Estimated by a model fitted to DFT

formula  method  remark  work of separation [J/m²]
Zr₅Te₆ (112̄0) covered by Cu₆Sn₅ (100)  ML-estimated r²SCAN+rVV10  -  1.4
germanium (111) covered by YPt₃ (111)  ML-estimated r²SCAN+rVV10  this method failed a lab check: work of separation  2.7
NiMnSb (110) covered by lanthanum monoselenide (100)  ML-estimated r²SCAN+rVV10  -  1.5
ruthenium diphosphide (010) covered by strontium zinc oxide (001)  ML-estimated r²SCAN+rVV10  -  1.5
sodium chloride (100) covered by barium fluoride (111)  ML-estimated r²SCAN+rVV10  -  0.4
C2/m TaSb2(10-1) on P42/nmc HfO2(001)  ML-estimated r²SCAN+rVV10  this method failed a lab check: work of separation  0.4
barium molybdate (101) covered by yttrium monosilicide (001)  ML-estimated r²SCAN+rVV10  this method failed a lab check: work of separation  1.1
titanium disilicide (111) (Fddd) covered by protactinium (101)  ML-estimated r²SCAN+rVV10  -  3.6
cadmium (0001)/osmium diboride (210) (ruthenium diboride structure) stack  ML-estimated r²SCAN+rVV10  this method has passed no lab check, and failed one on pairs that react  1.9
lanthanum (001)/lithium chloride (001) (rock salt structure) stack  ML-estimated r²SCAN+rVV10  this method failed a lab check: a work of adhesion's change between two substrates  0.3
silver indium oxide (011̄2) covered by TaRu (110)  ML-estimated r²SCAN+rVV10  this method failed a lab check: work of separation  3.2
barium orthotitanate (001) covered by diniobium carbide (100)  ML-estimated r²SCAN+rVV10  this method failed a lab check: work of separation  1.6
B₁₃C₂ (011̄2) covered by gold (100)  ML-estimated r²SCAN+rVV10  -  2.8
AlInN₂ (100) [wurtzite (11-20)] covered by ditungsten boride (001)  ML-estimated r²SCAN+rVV10  this method failed a lab check: work of separation  3.7
niobium (110) covered by Y₃Ge₅ (001)  ML-estimated r²SCAN+rVV10  -  3.2
I-43m Pd16S7(110) on R-3m RbTbS2(10-14)  ML-estimated r²SCAN+rVV10  this method failed a lab check: work of separation  1.2
copper indium oxide (011̄2) covered by Co₂MnSi (111)  ML-estimated r²SCAN+rVV10  this method failed a lab check: work of separation  2.2
barium oxide (100) covered by Ru₅Si₃ (010)  ML-estimated r²SCAN+rVV10  this method failed a lab check: work of separation  1.6
Ti₅Si₄ (100) covered by Mo₃Ga (111)  ML-estimated r²SCAN+rVV10  -  4.9
P63/mmc Ru(10-10) on P4/nmm SnO(001)  ML-estimated r²SCAN+rVV10  this method failed a lab check: work of separation  2
praseodymium nitride (100) covered by rhodium (100)  ML-estimated r²SCAN+rVV10  this method failed a lab check: work of separation  3
Hf₅Si₃ (101̄1) covered by MgAu (110)  ML-estimated r²SCAN+rVV10  -  2.3
P21/c LaTaO4(001) on Fd-3m Si(110)  ML-estimated r²SCAN+rVV10  -  1.2
silicon diselenide (100) covered by molybdenum phosphide (0001)  ML-estimated r²SCAN+rVV10  this method failed a lab check: work of separation  2.6
Al₃Sc (111)/silica (0001) (quartz structure) stack  ML-estimated r²SCAN+rVV10  this method failed a lab check: a work of adhesion's change between two substrates  0.3
LiPd (101̄0) covered by ScPd₃ (110)  ML-estimated r²SCAN+rVV10  -  3.5
zirconium silicate (110) covered by molybdenum disilicide (001)  ML-estimated r²SCAN+rVV10  this method failed a lab check: work of separation  1.1
cesium hexachloroplumbate(IV) (100) covered by LuPd (100)  ML-estimated r²SCAN+rVV10  this method failed a lab check: work of separation  1.7
chromia (011̄2) covered by tetragonal molybdenum dioxide (100)  ML-estimated r²SCAN+rVV10  this method failed a lab check: work of separation  2.4
Fd-3m LaRu2(111) on P6/mmm TaB2(0001)  ML-estimated r²SCAN+rVV10  -  4.3
P63/mmc La(0001) on Pm-3m TbMg(110)  ML-estimated r²SCAN+rVV10  -  1.5
RbNdSe₂ (101̄1) covered by neodymium(III) sulfide (101)  ML-estimated r²SCAN+rVV10  -  0.7